Surrogate-model predictions for known or invented materials (not simulated directly):

A neutral Cl vacancy (VCl) in Cs4ScCl (P2/m) (in the chlorine-rich limit) was studied in ML-r²SCAN+rVV10, where its ΔE_f equals 4.18 eV.
Within ML-DFT (r2SCAN), a dilute C solute in Ru (P63/mmc) is found to have a heat of solution ΔH_sol from the pure element of 2.29 eV.
HgCdS2 (Pmn2_1) was studied in ML-r²SCAN+rVV10, where its rigidity modulus equals 14.6 GPa.
K4Au2Br (Fdd2) was studied in ML-DFT (r2SCAN), where its enthalpy of formation equals -0.70 eV/atom.
ScZn34Co11 (Cm) was studied in ML-DFT (r2SCAN), where its incompressibility equals 113 GPa.
Ge incorporated on the B sublattice (GeB) in K3Ca3BP4 (P6_3mc) was studied in an ML model of the study of a defect (r²SCAN, against HSE06's band edges) (remark: further charges may be stable), where its ΔE_f of the defect at midgap under optimal growth conditions for its formation equals 1.05 eV.
monoclinic La2SiO5(010) on cubic Na2O(110) was studied in ML-r²SCAN+rVV10 with HSE06 band edges, where its valence-band edge of La2SiO5 above that of Na2O equals -1.05 eV.
CoGeS3 (Cc) was studied in ML-r²SCANh, where its optical permittivity ε_opt equals 6.17.
Within ML-hybrid DFT (HSE06), Sc7Pt2In2 (Imm2) is found to have an estimated band gap of 0.00 eV.
Within ML-DFT (r2SCAN), a single In ↔ Pb site swap in PbIn2O5 (P-42_1m) (charge: 0) is found to have a ΔE for site exchange of a nearby atom pair of 0.14 eV.
the monolayer PtTe2/In(101) interface was studied in ML-r²SCAN+rVV10, where its energy per unit area to separate the interface into unrelaxed slabs equals 0.57 J/m².
A (112)-oriented surface of Ba4SrPt (Cmcm) was studied in ML-DFT-PBEsol, where its work function equals 2.45 eV.
Within ML-DFT (r2SCAN), Ca3CuHf (P4_2/mnm) is found to have an estimated band gap of 0.00 eV.
The (311) surface of MnCoSb (Fm-3m) was studied in ML-DFT (r2SCAN), where its work function equals 4.23 eV.
Ga2AsP(110) with a Sc2Pt overlayer was studied in ML-DFT (r2SCAN), where its interfacial energy equals -0.41 J/m².
Within an ML model of a dielectric-dependent hybrid + spin-orbit coupling, AgNbO3/LaAl0.25Sc0.75O3, pseudomorphic on Ba0.5Pb0.5SnO3(001) (remark: this method failed a lab check) is found to have a valence-band edge of AgNbO3 above that of LaAl0.25Sc0.75O3 of 0.76 eV.